Machine-learning estimates, not calculations

I4/mmm TaNi2(001) on P-6m2 WN(10-12) / surrogate r²SCAN+rVV10 / interfacial work of separation: 4.78 J/m²
CaCu5-type ThIr$_5$(10-10)/hexagonal LaCu$_2$(10-11) stack / surrogate r²SCAN+rVV10 / interfacial work of separation: 3.84 J/m²
C49 zirconium disilicide (010)/rhombohedral RbSmO$_2$(0001) stack / surrogate r²SCAN+rVV10 (remark: this method failed a lab check: work of separation) / interfacial work of separation: 0.44 J/m²
tetragonal niobium phosphide (101)/hexagonal niobium diselenide (0001) stack / surrogate r²SCAN+rVV10 / interfacial work of separation: 1.17 J/m²
hexagonal yttrium diboride (10-11)/orthorhombic indium oxyfluoride (011) stack / surrogate r²SCAN+rVV10 (remark: this method failed a lab check: work of separation) / interfacial work of separation: 2.6 J/m²
CaF2-type nickel disilicide (111)/B1 neodymium monotelluride (100) stack / surrogate r²SCAN+rVV10 / interfacial work of separation: 1.56 J/m²
tetragonal magnesium fluoride (110)/hexagonal InGaO$_3$(10-10) stack / surrogate r²SCAN+rVV10 / interfacial work of separation: 0.62 J/m²
1T-PtTe$_2$(0001)/body-centered tetragonal protactinium(101) stack / surrogate r²SCAN+rVV10 / interfacial work of separation: 2.08 J/m²